At the ML-hybrid DFT (HSE06) level, Cs3SbH6 (Fm-3m, no. 225) shows a predicted band gap of 2.93 eV. According to ML-r²SCAN with HSE06 band edges, a Si-for-Al substitution in MoAl2O6 (P4_2/mnm, no. 136) (at the allowed chemical potentials that minimize its formation energy) (remark: further charges may be stable) has a formation energy with Fermi level in mid gap of -0.29 eV. According to ML-DFT (r2SCAN), Ni3Bi on amorphous SiO2 (remark: a learned potential made the glass) has a unrelaxed work of separation of 0.04 J/m². At the ML model of a dielectric-dependent hybrid with spin–orbit coupling level, β-Al1.25In0.5Ga0.25O3/β-In0.5Al0.5GaO3, strained to β-Al0.5Ga1.5O3 (001) (remark: this method failed a lab check) shows a hole barrier from the first layer into the second of -0.34 eV.